{"formula": "a-SiO2/a-HfO2 heterostructure with a ternary oxide interlayer of 50 cation% Dy and 50 cation% Yb", "xc": "ML-DFT-r2SCAN", "remark": "a learned potential made the glass; this method failed a lab check; the HfO2 is largely crystalline", "threshold voltage shift ΔVth [V]": -0.34}
{"formula": "a-SiO2/a-HfO2 heterostructure with a ternary oxide interlayer of 50 cation% Nb and 50 cation% W at a cation sheet density of 10.9×10¹⁴ cm⁻²", "xc": "ML-DFT-r2SCAN", "remark": "a learned potential made the glass; this method failed a lab check; the HfO2 is largely crystalline", "threshold voltage shift ΔVth [V]": -0.22}
{"formula": "a-SiO2/a-HfO2 heterostructure with a ternary oxide interlayer of 50 cation% Li and 50 cation% Mg", "xc": "ML-DFT-r2SCAN", "remark": "a learned potential made the glass; this method failed a lab check; the HfO2 is largely crystalline", "threshold voltage shift ΔVth [V]": -0.66}
{"formula": "amorphous SiO2/HfO2 with an oxide layer of 75% U and 25% Zr", "xc": "ML-DFT-r2SCAN", "remark": "a learned potential made the glass; this method failed a lab check; the HfO2 is largely crystalline", "threshold voltage shift ΔVth [V]": -0.20}
{"formula": "amorphous SiO2/HfO2 with an oxide layer of 75% Sn and 25% Ba", "xc": "ML-DFT-r2SCAN", "remark": "a learned potential made the glass; this method failed a lab check; the HfO2 is largely crystalline", "threshold voltage shift ΔVth [V]": -0.44}
{"formula": "a-SiO2/a-HfO2 heterostructure with a ternary oxide interlayer of 75 cation% K and 25 cation% P", "xc": "ML-DFT-r2SCAN", "remark": "a learned potential made the glass; this method failed a lab check; the HfO2 is largely crystalline", "threshold voltage shift ΔVth [V]": -1.57}
{"formula": "amorphous SiO2/HfO2 with an oxide layer of 50% Sr and 50% Li, at 3.6×10¹⁴ cations/cm²", "xc": "ML-DFT-r2SCAN", "remark": "a learned potential made the glass; this method failed a lab check; the HfO2 is largely crystalline", "threshold voltage shift ΔVth [V]": -1.05}
{"formula": "a-SiO2/a-HfO2 heterostructure with a ternary oxide interlayer of 75 cation% P and 25 cation% Po", "xc": "ML-DFT-r2SCAN", "remark": "a learned potential made the glass; this method failed a lab check; the HfO2 is largely crystalline", "threshold voltage shift ΔVth [V]": -1.00}
{"formula": "amorphous SiO2/HfO2 with an oxide layer of Po, at 3.6×10¹⁴ cations/cm²", "xc": "ML-DFT-r2SCAN", "remark": "a learned potential made the glass; this method failed a lab check; the HfO2 is largely crystalline", "threshold voltage shift ΔVth [V]": -0.84}
{"formula": "a-SiO2/a-HfO2 heterostructure with a ternary oxide interlayer of 75 cation% U and 25 cation% Y", "xc": "ML-DFT-r2SCAN", "remark": "a learned potential made the glass; this method failed a lab check; the HfO2 is largely crystalline", "threshold voltage shift ΔVth [V]": -0.20}
{"formula": "a-SiO2/a-HfO2 heterostructure with a ternary oxide interlayer of 75 cation% Mo and 25 cation% Zr", "xc": "ML-DFT-r2SCAN", "remark": "a learned potential made the glass; this method failed a lab check; the HfO2 is largely crystalline", "threshold voltage shift ΔVth [V]": -0.21}
{"formula": "a-SiO2/a-HfO2 heterostructure with a ternary oxide interlayer of 75 cation% Sn and 25 cation% Bi", "xc": "ML-DFT-r2SCAN", "remark": "a learned potential made the glass; this method failed a lab check; the HfO2 is largely crystalline", "threshold voltage shift ΔVth [V]": -0.21}
{"formula": "amorphous SiO2/HfO2 with an oxide layer of 50% Lu and 50% Tc", "xc": "ML-DFT-r2SCAN", "remark": "a learned potential made the glass; this method failed a lab check; the HfO2 is largely crystalline", "threshold voltage shift ΔVth [V]": -0.19}
{"formula": "amorphous SiO2/HfO2 with an oxide layer of 50% Bi and 50% La", "xc": "ML-DFT-r2SCAN", "remark": "a learned potential made the glass; this method failed a lab check; the HfO2 is largely crystalline", "threshold voltage shift ΔVth [V]": -0.71}
{"formula": "amorphous SiO2/HfO2 with an oxide layer of 75% Ge and 25% Ti", "xc": "ML-DFT-r2SCAN", "remark": "a learned potential made the glass; this method failed a lab check; the HfO2 is largely crystalline", "threshold voltage shift ΔVth [V]": -0.07}
{"formula": "amorphous SiO2/HfO2 with an oxide layer of 75% Gd and 25% Sr", "xc": "ML-DFT-r2SCAN", "remark": "a learned potential made the glass; this method failed a lab check; the HfO2 is largely crystalline", "threshold voltage shift ΔVth [V]": -0.67}